molybdenum disulfide monolayer–a-Al₂Hf₂O₇ interface
functional: ML-r2SCAN with hybrid band edges
remark: a learned potential made the glass; this method failed a lab check
conduction-band offset ΔE_c (Al₂Hf₂O₇ relative to MoS₂): 2.39 eV

gallium nitride–a-Al₀.₈Sc₀.₂O₁.₂₉N₀.₁₄ interface
functional: ML-r2SCAN with hybrid band edges
remark: a learned potential made the glass; this method failed a lab check
conduction-band offset ΔE_c (Al₀.₈Sc₀.₂O₁.₂₉N₀.₁₄ relative to GaN): 2.28 eV

4H-SiC–a-Ca₀.₅P₀.₅O₁.₅N₀.₁₇ interface
functional: ML-r2SCAN with hybrid band edges
remark: a learned potential made the glass; this method failed a lab check
conduction-band offset ΔE_c (Ca₀.₅P₀.₅O₁.₅N₀.₁₇ relative to 4H-SiC): 2.39 eV

Ga₂AsSb–a-Nb₀.₈Pr₀.₂O₂.₃ interface
functional: ML-r2SCAN with hybrid band edges
remark: a learned potential made the glass; this method failed a lab check; 4f levels left out
conduction-band offset ΔE_c (Nb₀.₈Pr₀.₂O₂.₃ relative to Ga₂AsSb): 1.26 eV

germanium–a-Zr₂Ta₂O₉ interface
functional: ML-r2SCAN with hybrid band edges
remark: a learned potential made the glass; this method failed a lab check
conduction-band offset ΔE_c (Zr₂Ta₂O₉ relative to Ge): 1.88 eV

molybdenum ditelluride monolayer–a-Hf₂Ta₂O₉ interface
functional: ML-r2SCAN with hybrid band edges
remark: a learned potential made the glass; this method failed a lab check
conduction-band offset ΔE_c (Hf₂Ta₂O₉ relative to MoTe₂): 0.99 eV

tungsten diselenide monolayer–a-Ti₀.₉Y₀.₁O₁.₉₅ interface
functional: ML-r2SCAN with hybrid band edges
remark: a learned potential made the glass; this method failed a lab check
conduction-band offset ΔE_c (Ti₀.₉Y₀.₁O₁.₉₅ relative to WSe₂): -0.20 eV

indium antimonide–a-La₀.₅Sc₀.₅O₀.₉₁N₀.₃₉ interface
functional: ML-r2SCAN with hybrid band edges
remark: a learned potential made the glass; this method failed a lab check
conduction-band offset ΔE_c (La₀.₅Sc₀.₅O₀.₉₁N₀.₃₉ relative to InSb): 2.48 eV

gallium nitride–a-Zr₀.₈B₀.₂O₁.₆₃N₀.₁₈ interface
functional: ML-r2SCAN with hybrid band edges
remark: a learned potential made the glass; this method failed a lab check
conduction-band offset ΔE_c (Zr₀.₈B₀.₂O₁.₆₃N₀.₁₈ relative to GaN): 1.37 eV

molybdenum ditelluride monolayer–a-Ta₀.₇B₀.₃O₂.₂ interface
functional: ML-r2SCAN with hybrid band edges
remark: a learned potential made the glass; this method failed a lab check
conduction-band offset ΔE_c (Ta₀.₇B₀.₃O₂.₂ relative to MoTe₂): 0.52 eV

tungsten diselenide monolayer–a-Ba₀.₇Al₀.₃O₁.₁₅ interface
functional: ML-r2SCAN with hybrid band edges
remark: a learned potential made the glass; this method failed a lab check
conduction-band offset ΔE_c (Ba₀.₇Al₀.₃O₁.₁₅ relative to WSe₂): 2.78 eV

molybdenum disulfide monolayer–a-Cu₀.₇Y₀.₃O₁.₁₅ interface
functional: ML-r2SCAN with hybrid band edges
remark: a learned potential made the glass; this method failed a lab check
conduction-band offset ΔE_c (Cu₀.₇Y₀.₃O₁.₁₅ relative to MoS₂): 1.62 eV

tungsten diselenide monolayer–a-Y₀.₉Hf₀.₁O₁.₁₃N₀.₂₈ interface
functional: ML-r2SCAN with hybrid band edges
remark: a learned potential made the glass; this method failed a lab check
conduction-band offset ΔE_c (Y₀.₉Hf₀.₁O₁.₁₃N₀.₂₈ relative to WSe₂): 2.48 eV

amorphous Sc0.9Al0.1O0.91N0.39 on GaN
functional: ML-r2SCAN with hybrid band edges
remark: a learned potential made the glass; this method failed a lab check
conduction-band offset ΔE_c (Sc₀.₉Al₀.₁O₀.₉₁N₀.₃₉ relative to GaN): 1.17 eV

tungsten diselenide monolayer–a-Si₀.₉Al₀.₁O₁.₉₅ interface
functional: ML-r2SCAN with hybrid band edges
remark: a learned potential made the glass; this method failed a lab check
conduction-band offset ΔE_c (Si₀.₉Al₀.₁O₁.₉₅ relative to WSe₂): 2.22 eV

amorphous Al0.6Ho0.4O0.91N0.39 on 4H-SiC
functional: ML-r2SCAN with hybrid band edges
remark: a learned potential made the glass; this method failed a lab check; 4f levels left out
conduction-band offset ΔE_c (Al₀.₆Ho₀.₄O₀.₉₁N₀.₃₉ relative to 4H-SiC): 0.36 eV

gallium nitride–a-Ba₂In₂O₅ interface
functional: ML-r2SCAN with hybrid band edges
remark: a learned potential made the glass; this method failed a lab check
conduction-band offset ΔE_c (Ba₂In₂O₅ relative to GaN): -0.13 eV

4H-SiC–a-Hf₀.₆Sc₀.₄O₁.₈ interface
functional: ML-r2SCAN with hybrid band edges
remark: a learned potential made the glass; this method failed a lab check
conduction-band offset ΔE_c (Hf₀.₆Sc₀.₄O₁.₈ relative to 4H-SiC): 0.77 eV

amorphous Ga0.5Y0.5O1.29N0.14 on 4H-SiC
functional: ML-r2SCAN with hybrid band edges
remark: a learned potential made the glass; this method failed a lab check
conduction-band offset ΔE_c (Ga₀.₅Y₀.₅O₁.₂₉N₀.₁₄ relative to 4H-SiC): -0.27 eV

amorphous Ga0.8Nb0.2O1.7 on 4H-SiC
functional: ML-r2SCAN with hybrid band edges
remark: a learned potential made the glass; this method failed a lab check
conduction-band offset ΔE_c (Ga₀.₈Nb₀.₂O₁.₇ relative to 4H-SiC): -0.25 eV

gallium nitride–a-Al₀.₇Mg₀.₃O₀.₉₈N₀.₂₅ interface
functional: ML-r2SCAN with hybrid band edges
remark: a learned potential made the glass; this method failed a lab check
conduction-band offset ΔE_c (Al₀.₇Mg₀.₃O₀.₉₈N₀.₂₅ relative to GaN): 1.71 eV

gallium nitride–a-Al₀.₅Pr₀.₅O₁.₀₉N₀.₂₇ interface
functional: ML-r2SCAN with hybrid band edges
remark: a learned potential made the glass; this method failed a lab check; 4f levels left out
conduction-band offset ΔE_c (Al₀.₅Pr₀.₅O₁.₀₉N₀.₂₇ relative to GaN): 1.54 eV

molybdenum disulfide monolayer–a-Ti₀.₉In₀.₁O₁.₉₅ interface
functional: ML-r2SCAN with hybrid band edges
remark: a learned potential made the glass; this method failed a lab check
conduction-band offset ΔE_c (Ti₀.₉In₀.₁O₁.₉₅ relative to MoS₂): 0.47 eV

amorphous Sc0.7Zr0.3O1.65 on monolayer MoS2
functional: ML-r2SCAN with hybrid band edges
remark: a learned potential made the glass; this method failed a lab check
conduction-band offset ΔE_c (Sc₀.₇Zr₀.₃O₁.₆₅ relative to MoS₂): 2.53 eV